These calculated values have been blurred a little, so none is exact

ferroelectric orthorhombic HfO2, substitutional Y on the Hf site and a single Sr atom replacing Hf side by side / approximate HSE06 (remark: the host may rearrange around Sr_Hf–Y_Hf(+1); the host may rearrange around Sr_Hf(+1)) / binding energy of the complex formed via Sr_Hf(+1) + Y_Hf(0) → Sr_Hf–Y_Hf(+1): 0.16 eV